Estimated by a model fitted to DFT

film of Ta₂N(0001) on YZn(110) by ML-predicted r²SCAN+rVV10 -> ideal work of separation 3.59 J/m^2
film of FeNi₃(100) on TaSi₂(101̄1) by ML-predicted r²SCAN+rVV10 -> ideal work of separation 4.86 J/m^2
film of TiSi(210) on Mo₂N(101) by ML-predicted r²SCAN+rVV10 -> ideal work of separation 3.88 J/m^2
film of Ti₂N(111) on KN₃(100) by ML-predicted r²SCAN+rVV10 (remark: this method failed a lab check: work of separation) -> ideal work of separation 1.07 J/m^2
film of CdTe(100) on MgCO₃(101̄4) by ML-predicted r²SCAN+rVV10 -> ideal work of separation 0.26 J/m^2
film of Ge(111) on BAs(111)A by ML-predicted r²SCAN+rVV10 -> ideal work of separation 2.22 J/m^2
film of HfB₁₂(111) on AuSn(0001) by ML-predicted r²SCAN+rVV10 -> ideal work of separation 2.84 J/m^2
P4/mbm RbAlF4(111) on Cmc21 K2S3(010) by ML-predicted r²SCAN+rVV10 -> ideal work of separation 0.68 J/m^2
film of HfGeO₄(001) on cubic ZrO₂(110) by ML-predicted r²SCAN+rVV10 -> ideal work of separation 2.65 J/m^2
film of FeNi₃(100) on BaTiF₆(101̄0) by ML-predicted r²SCAN+rVV10 (remark: this method failed a lab check: work of separation) -> ideal work of separation 0.66 J/m^2
Rh(001) in contact with SrMoO₄(112) by ML-predicted r²SCAN+rVV10 (remark: this method failed a lab check: a work of adhesion's change between two substrates) -> ideal work of separation 1.03 J/m^2
film of NbAu₂(101̄0) on BaHBr(001) by ML-predicted r²SCAN+rVV10 (remark: this method failed a lab check: work of separation) -> ideal work of separation 1 J/m^2
P63/mcm Sc5Si3(0001) on R-3m As(0001) by ML-predicted r²SCAN+rVV10 -> ideal work of separation 2.17 J/m^2
film of YN(100) on rhombohedral Al₂O₃(0001) by ML-predicted r²SCAN+rVV10 -> ideal work of separation 1.88 J/m^2
film of Ni₃P(110) on BiOBr(001) by ML-predicted r²SCAN+rVV10 (remark: this method failed a lab check: work of separation) -> ideal work of separation 0.51 J/m^2
film of MnIr(112) on Sr₃BiN(110) by ML-predicted r²SCAN+rVV10 (remark: this method failed a lab check: work of separation) -> ideal work of separation 1.55 J/m^2
Pm-3m LaPd3(110) on P-6m2 MoP(10-10) by ML-predicted r²SCAN+rVV10 -> ideal work of separation 3 J/m^2
film of Mo(100) on TiO(201̄) by ML-predicted r²SCAN+rVV10 -> ideal work of separation 3.02 J/m^2
CuPd(110) on Sn-ended Zr2SnC(0001) (211 MAX structure) by ML-predicted r²SCAN+rVV10 (remark: this method has passed no lab check, and failed one on pairs that react) -> ideal work of separation 3.16 J/m^2
film of YSi(001) on Au(110) by ML-predicted r²SCAN+rVV10 -> ideal work of separation 2.89 J/m^2
P4/mmm PdHg(101) on Pmc21 ScAlN2(100) [wurtzite (11-20)] by ML-predicted r²SCAN+rVV10 (remark: this method failed a lab check: work of separation) -> ideal work of separation 1.32 J/m^2
Rh(001) in contact with NaCl(110) by ML-predicted r²SCAN+rVV10 (remark: this method failed a lab check: a work of adhesion's change between two substrates) -> ideal work of separation 0.78 J/m^2
film of triclinic HfZrO₄(001) [baddeleyite (001)] on Cs₂S(100) by ML-predicted r²SCAN+rVV10 -> ideal work of separation 0.46 J/m^2
film of LaSn₃(111) on tetragonal MoO₂(001) by ML-predicted r²SCAN+rVV10 -> ideal work of separation 1.42 J/m^2